Surrogate-model predictions

1. crystalline InGaZnO4, with Ga and Zn ordered in rows, Al on Zn's site next to Nb on Zn's site: surrogate HSE06 neutral complex dissociation energy -0.26 eV